Estimates, from a fitted model

# ML-estimated static dielectric constant; ML-estimated volume per atom [Å³]; ML-estimated melting point [K]; ML-estimated linear thermal expansion coefficient [×10⁻⁶ K⁻¹]
NdSnSbO₆ (#62) is 13 13.51 2100 5.5
Ir₀.₇₅Ru₀.₂₅TiO₄ is 39 10.57 1700 5.3
Al₀.₈₇In₀.₁₃N is 10 11.02 2300 4.3
LiBrO₃ (#198) is 6.6 13.33 570 42.4
Ba₂ErTaO₆ is 32 14.96 2900 7.1
K₂Ca₂Ge₆O₁₅ is 9 14.40 1500 9.3
Sc3CeMo2O12 is 21 12.47 1900 6.4
Ca₀.₉₇Cu₀.₀₂Al₁.₉₆O₄ (#227) is 9 11.70 2100 7.0
F₃P is 5.1 17.53 180 35.9
Sr₆Yb₃Nb₅As₂O₂₈ is 21 13.51 1900 8.0
Sr₂NdSbO₆ (#12) is 17 14.63 2300 8.7
RbTaZnO₄ is 10 16.85 1400 12.6
ZnCS₃ is 10 19.49 760 15.8
EuTb₂BrO₄ is 14 16.68 2100 9.8
Ba₃LaSb₃O₁₂ is 17 15.12 1900 10.9
TbLa₂IS₄ is 18 25.9 1800 15.8
BaSiPbO₆ is 11 15.11 1500 9.2
BaDy₆CrO₁₃ is 18 14.39 2100 8.6
In₂I₃N₃O₉ is 7.1 18.47 630 28.2
Cu₄LiAs₃O₁₂ is 8.0 11.74 1200 9.8
Sr₂CuGe₂O₇ is 9 14.81 1700 9.1
KI₀.₉₂Br₀.₀₈ is 5.0 43.5 930 41.1
CdSr(MoO₄)₂ is 10 14.22 1400 12.0
Fe₃VPO₄ is 18 10.96 1700 10.7